Output of a DFT surrogate for known or invented materials (not simulated directly)

Calculations on MgSc2Pb (#225) with ML-DFT-r2SCAN yield an estimated energy gap of 0.00 eV.
With ML-DFT-r2SCAN, we obtain for Mg4Au5Zn (#123) an estimated energy gap of 0.00 eV.
With ML-DFT-r2SCAN, we obtain for NbTaN2 (#147) an estimated energy gap of 0.00 eV.
Calculations on PdBe2Pb6 (#71) with ML-DFT-r2SCAN yield an estimated energy gap of 0.00 eV.